Rough figures, taken from calculations and perturbed at random

approximate HSE06 run on CuAu-I ordered In₀.₅Ga₀.₅As [P-4m2], pair made of S substituting for As and Be substituting for Ga, chemically ordered alloy finished: binding energy (positive if they attract) (Be_Ga(-1) + S_As(+1) → Be_Ga–S_As(0)) = 0.4 eV
approximate HSE06 run on α-quartz SiO2 [P3221], Al on Si's site next to interstitial K finished: binding energy (positive if they attract) (Fermi level at the valence band's top) = 0.27 eV
approximate HSE06 run on wurtzite aluminum nitride, pair made of a N monovacancy and Sc substituting for Al finished: binding energy (positive if they attract) (Sc_Al(0) + v_N(0) → Sc_Al–v_N(0)) = 1.45 eV
approximate HSE06 run on C [Fd-3m], B on C's site next to P on C's site finished: binding energy (positive if they attract) (between neutral defects) = 5.74 eV
approximate HSE06 run on CaF2 [Fm-3m], vacancy of Ca next to a vacancy of F (remark: the host may rearrange around v_Ca–v_F(+2); a lower state of v_Ca–v_F(+2) may be missing; the host may rearrange around v_Ca(+1); a lower state of v_Ca(+1) may be missing) finished: binding energy (positive if they attract) (Fermi level at the host's own trapped hole's level) = -0.42 eV
approximate HSE06 run on monoclinic gallium(III) oxide, pair made of an O monovacancy and Si substituting for Ga finished: binding energy (positive if they attract) (Si_Ga(+1) + v_O(0) → Si_Ga–v_O(+1)) = -1.13 eV
approximate HSE06 run on monoclinic hafnia, pair made of a N interstitial and Nb substituting for Hf (remark: Nb_Hf–N_i can rearrange into a lower defect; N_i can rearrange into a lower defect) finished: binding energy (positive if they attract) (Nb_Hf(+1) + N_i(-1) → Nb_Hf–N_i(0)) = 0.82 eV
approximate HSE06 run on 4H-silicon carbide, pair made of Be substituting for Si and As substituting for Si finished: binding energy (positive if they attract) (between neutral defects) = 3.29 eV
approximate HSE06 run on hexagonal gallium(III) nitride, pair made of the Ga self-interstitial and C substituting for N finished: binding energy (positive if they attract) (C_N(-1) + Ga_i(+1) → C_N–Ga_i(0)) = 1.06 eV
approximate HSE06 run on alpha-aluminum oxide [R-3c], pair made of Ca substituting for Al and C substituting for O finished: binding energy (positive if they attract) (between neutral defects) = 2.91 eV
approximate HSE06 run on diamond-cubic germanium, pair made of a substitutional Ga atom and a substitutional Al atom (remark: Al_Ge–Ga_Ge(-1) may not be converged) finished: binding energy (positive if they attract) (Al_Ge(-1) + Ga_Ge(-1) + h⁺ → Al_Ge–Ga_Ge(-1)) = -0.59 eV
approximate HSE06 run on cubic gallium(III) arsenide, pair made of a Ga monovacancy and C substituting for As (remark: C_As–v_Ga can rearrange into a lower defect; v_Ga can rearrange into a lower defect) finished: binding energy (positive if they attract) (C_As(-1) + v_Ga(0) → C_As–v_Ga(-1)) = -0.18 eV
approximate HSE06 run on diamond cubic Si [Fd-3m], Au on Si's site next to Ge on Si's site finished: binding energy (positive if they attract) (Au_Si(+1) + Ge_Si(0) → Au_Si–Ge_Si(+1)) = -0.24 eV
approximate HSE06 run on monoclinic IGZO [P2/m], pair made of a Ga monovacancy and Si substituting for Ga, chemically ordered alloy (remark: Si_Ga–v_Ga can rearrange into a lower defect; the host may rearrange around v_Ga(0); v_Ga can rearrange into a lower defect) finished: binding energy (positive if they attract) (between neutral defects) = 2.57 eV
approximate HSE06 run on monoclinic zirconium dioxide [P2₁/c], pair made of C substituting for O and C substituting for O (remark: C_O–C_O(+8) has rearranged away from the named sites; C_O–C_O(+8) may not be converged; the host may rearrange around C_O(+4); a level of C_O–C_O may be missing) finished: binding energy (positive if they attract) (C_O(+4) + C_O(+4) → C_O–C_O(+8)) = -0.87 eV
approximate HSE06 run on zinc-blende cadmium telluride, pair made of Ga substituting for Cd and Cl substituting for Te finished: binding energy (positive if they attract) (Cl_Te(+1) + Ga_Cd(+1) → Cl_Te–Ga_Cd(+2)) = -0.32 eV
approximate HSE06 run on wurtzite zinc(II) oxide [P6₃mc], pair made of a Zn monovacancy and Mg substituting for Zn finished: binding energy (positive if they attract) (Fermi level at the conduction band's bottom) = -0.07 eV
approximate HSE06 run on zircon-type hafnium orthosilicate, pair made of Ti substituting for Hf and P substituting for Si finished: binding energy (positive if they attract) (P_Si(-1) + Ti_Hf(-1) → P_Si–Ti_Hf(-2)) = 0.53 eV
approximate HSE06 run on rhombohedral LAO, pair made of Hf substituting for Al and Ca substituting for La finished: binding energy (positive if they attract) (Fermi level at mid-gap) = 0.42 eV
approximate HSE06 run on anatase titania [I4₁/amd], pair made of N substituting for O and Al substituting for Ti (remark: the host may rearrange around Al_Ti–N_O(0)) finished: binding energy (positive if they attract) (between neutral defects) = 1.56 eV
approximate HSE06 run on zinc-blende Si₀.₅Ge₀.₅, pair made of a F interstitial and Ga substituting for Si, chemically ordered alloy (remark: Ga_Si–F_i(0) can rearrange into a lower defect; Ga_Si–F_i can rearrange into a lower defect; F_i(+1) can rearrange into a lower defect; F_i can rearrange into a lower defect) finished: binding energy (positive if they attract) (Ga_Si(-1) + F_i(+1) → Ga_Si–F_i(0)) = 0.56 eV
approximate HSE06 run on rutile germania [P4₂/mnm], pair made of As substituting for Ge and Al substituting for Ge finished: binding energy (positive if they attract) (Fermi level at the conduction band's bottom) = 0.37 eV
approximate HSE06 run on bixbyite In2O3 [Ia-3], Mg on In's site next to Mo on In's site finished: binding energy (positive if they attract) (between neutral defects) = 2.4 eV
approximate HSE06 run on A-type lanthana, pair made of F substituting for O and Al substituting for La (remark: a level of Al_La–F_O(-1) may be missing) finished: binding energy (positive if they attract) (Fermi level at the conduction band's bottom) = -0.19 eV
approximate HSE06 run on tetragonal zirconium orthosilicate [I4₁/amd], pair made of Y substituting for Zr and Al substituting for Si finished: binding energy (positive if they attract) (between neutral defects) = 0.57 eV
approximate HSE06 run on monoclinic ordered Hf₀.₅Zr₀.₅O₂ [Pc], pair made of Y substituting for Zr and La substituting for Zr, chemically ordered alloy (remark: the host may rearrange around La_Zr–Y_Zr(+2); the host may rearrange around La_Zr(+2); the host may rearrange around Y_Zr(+1)) finished: binding energy (positive if they attract) (Fermi level at the host's own trapped hole's level) = 0.44 eV
approximate HSE06 run on bixbyite yttria, pair made of a H interstitial and Si substituting for Y finished: binding energy (positive if they attract) (Fermi level at the host's own trapped hole's level) = -0.16 eV